Machine-learning estimates, not calculations

Within estimated r²SCAN+rVV10, the InSe (0001) (P6_3/mmc)/cubic LiH (100) interface is found to have a work of interfacial separation of 0.27 J m-2.
the cubic Cu (111)/rhombohedral RbLaS2 (0001) interface was studied in estimated r²SCAN+rVV10 (remark: this method failed a lab check: work of separation), where its work of interfacial separation equals 0.34 J m-2.
Within estimated r²SCAN+rVV10, the trigonal Ta2C (0001)/hexagonal NbGe2 (0001) interface is found to have a work of interfacial separation of 4.67 J m-2.
Within estimated r²SCAN+rVV10, R-3m Bi(0001) on Fm-3m YP(100) is found to have a work of interfacial separation of 0.59 J m-2.
Pm-3m LuPd(100) on Pm-3n Nb3Au(100) was studied in estimated r²SCAN+rVV10, where its work of interfacial separation equals 3.47 J m-2.
Within estimated r²SCAN+rVV10, Pa-3 PdAs2(100) on P21/m Pt6Si5(001) is found to have a work of interfacial separation of 2.14 J m-2.
Within estimated r²SCAN+rVV10, the tetragonal Ir3Si (101)/tetragonal Co2B (101) interface is found to have a work of interfacial separation of 4.57 J m-2.
Within estimated r²SCAN+rVV10, the tetragonal LaOF (001)/cubic ScAuSn (100) interface is found to have a work of interfacial separation of 1.29 J m-2.
Within estimated r²SCAN+rVV10, the orthorhombic BaPd (010)/W (100) (Im-3m) interface is found to have a work of interfacial separation of 2.4 J m-2.
the tetragonal NbBO4 (110)/cubic LiBr (100) interface was studied in estimated r²SCAN+rVV10, where its work of interfacial separation equals 0.4 J m-2.
Within estimated r²SCAN+rVV10, R-3c LaAlO3(11-20) on P-3m1 Hf2N2S(0001) is found to have a work of interfacial separation of 1.44 J m-2.
Within estimated r²SCAN+rVV10, the cubic HfMo2 (111)/rhombohedral Te4O9 (0001) interface (remark: this method failed a lab check: work of separation) is found to have a work of interfacial separation of 5.92 J m-2.
Within estimated r²SCAN+rVV10, P42/mnm RuO2(110) on Pm-3m RbCaF3(100) (remark: this method failed a lab check: work of separation) is found to have a work of interfacial separation of 1.18 J m-2.
the Ni (111)–N-terminated tungsten carbide-structured TaN (0001) interface was studied in estimated r²SCAN+rVV10 (remark: this method has passed no lab check, and failed one on pairs that react), where its work of separation (WoS) equals 3.66 J m-2.
Pm-3m YZn(111) on Pnma Ni3B(010) was studied in estimated r²SCAN+rVV10, where its work of interfacial separation equals 4.32 J m-2.
I4/mcm W5Si3(110) on Fm-3m Th(111) was studied in estimated r²SCAN+rVV10, where its work of interfacial separation equals 3.51 J m-2.
the cubic Nb3Pt (100)/orthorhombic Ag2BaSnSe4 (001) interface was studied in estimated r²SCAN+rVV10 (remark: this method failed a lab check: work of separation), where its work of interfacial separation equals 2.58 J m-2.
Within estimated r²SCAN+rVV10, the cubic Ta3Al2C (100)/HfO2 (100) (Pca2_1) interface (remark: this method failed a lab check: work of separation) is found to have a work of interfacial separation of 2.23 J m-2.
the orthorhombic BiGaO3 (001)/trigonal PbSb2O6 (10-12) interface was studied in estimated r²SCAN+rVV10, where its work of interfacial separation equals 1.27 J m-2.
Within estimated r²SCAN+rVV10, the W (100) (Im-3m)/cubic Na (111) interface is found to have a work of interfacial separation of 1.4 J m-2.
P63/mmc LiNbO2(0001) on F-43m TiNiSn(110) was studied in estimated r²SCAN+rVV10, where its work of interfacial separation equals 0.95 J m-2.
the orthorhombic In4Se3 (010)/tetragonal Cu2CdSiTe4 (001) interface was studied in estimated r²SCAN+rVV10, where its work of interfacial separation equals 0.27 J m-2.
Fd-3m LiGa(110) on I-42d ZnGeP2(110) was studied in estimated r²SCAN+rVV10 (remark: this method failed a lab check: work of separation), where its work of interfacial separation equals 1.41 J m-2.
Within estimated r²SCAN+rVV10, the orthorhombic YSi (111)/cubic NiSi2 (110) interface is found to have a work of interfacial separation of 2.17 J m-2.